Source of all values: a machine-learned model estimating the named method's output, not calculations or measurements. Some random noise has been added.

ML-estimated r²SCAN puts the segregation energy per atom (most stable interface position minus a position inside the semiconductor) for the vanadium interstitial sitting between the Al0.6Si0.4O1.7 film and the Si(001) surface (remark: an idealized interface; a learned potential made the glass) at -0.3 eV.
The table lists the ML-estimated r²SCAN interfacial segregation energy (energy at the preferred interface site, taking the semiconductor interior as zero) for HfGe (FeB type) on Si(111) with the P-on-Si substitution at the interface (remark: an idealized interface) as -0.5 eV.
Within the ML-estimated r²SCAN approximation, the segregation energy for the O_i defect at the junction of Mg (hcp) and Si(001) (remark: an idealized interface) takes the value -1.7 eV.
According to ML-estimated r²SCAN, the dopant segregation energy (best interface site relative to the semiconductor interior, negative if the interface is preferred) for a substitutional Sn atom at an interface site in the RhGe (MnP type)/Ge(001) stack (remark: an idealized interface) equals -0.54 eV.
The segregation energy (minimum dopant energy over interface sites minus its energy within the semiconductor) that ML-estimated r²SCAN assigns to one Ge atom in place of a host Si atom placed at the Zr2Ag-on-Si(001) interface (remark: an idealized interface) is about -0.2 eV.
Density functional theory with ML-estimated r²SCAN puts the interface segregation energy for an interstitial Mn atom at the boundary between Ge(001) and a film of ScGe (remark: an idealized interface) at about -2.4 eV.
System: the YS/Si(111) interface with one H atom in an interstitial position (remark: an idealized interface); functional: ML-estimated r²SCAN; segregation energy per dopant atom: -1.3 eV.
The ML-estimated r²SCAN number for the segregation energy (energy change on moving the dopant from inside the semiconductor to its most stable interface site) of one Li atom in an interstitial position where In meets Si(110) (remark: an idealized interface) is about -0.4 eV.
Applied to one Ti atom in an interstitial position at the interface of Si(111) with an overlayer of Zr5Si3 (remark: an idealized interface), ML-estimated r²SCAN gives the segregation energy as about -2.20 eV.
Evaluating the interfacial segregation energy for Bi at a site normally held by Si at the plane of contact between VNi2Ga and SiGe(110) (remark: an idealized interface) with ML-estimated r²SCAN gives about -0.7 eV.
According to ML-estimated r²SCAN, the dopant segregation energy (best interface site relative to the semiconductor interior, negative if the interface is preferred) for the S interstitial at the interface between ZrGe and Ge(111) (remark: an idealized interface) equals -1.1 eV.
In the ML-estimated r²SCAN description of interstitial Zn at the interface that Si(001) forms with AlN0.14O1.29 (remark: an idealized interface; a learned potential made the glass), the segregation energy (negative when the best interface site is more stable than a site inside the semiconductor) is -1.0 eV.
